ML estimates for known or invented materials (not simulated directly):

ML-r2SCAN with HSE06 band edges gives an YCu2 contact on GaN (10-10) (remark: this method failed a lab check) an electron barrier of 1.02 eV.

ML-r2SCAN with HSE06 band edges predicts that a Nb5Si3 contact on 3C-SiC (100) (remark: this method failed a lab check) has an electron barrier of 0.44 eV.